Machine-learning estimates, not calculations

crystal & space group & system & functional & remark & result \\
\hline
monoclinic ZrO2 & - & Cl at a site normally held by O immediately neighbouring the Hf_Zr substitutional defect & surrogate HSE06 & shallow levels aren't counted & 0/-1 thermodynamic level (from VBM) 5.03 eV \\
α-Al2O3 & - & complex of F in place of one O atom and S on the O site & ML-predicted HSE06 & shallow levels aren't counted & +3/+2 level relative to the VBM 1.27 eV \\
HfZrO4 & Pc & one O atom in an interstitial position paired with F at an interstitial site at nearest-neighbour distance, an ordered alloy & surrogate HSE06 & shallow levels aren't counted & thermodynamic charge transition level (+1/-1) from the valence band 1.3 eV \\